Machine-learning estimates for possibly hypothetical materials (not simulated directly).

monoclinic Ni2RhIr2 (space group Cm, No. 8) by ML-r²SCAN → plasma frequency 4.50 eV
Ca3La3Ga3Fe3Co4 (space group P4/mmm) by ML-r²SCAN → plasma frequency 1.92 eV
cubic NiLiZn2 (space group Fm-3m, No. 225) by ML-r²SCAN → plasma energy in r2SCAN 7.72 eV
orthorhombic PdVCo4 (space group Amm2, No. 38) by ML-r²SCAN → plasma frequency 3.77 eV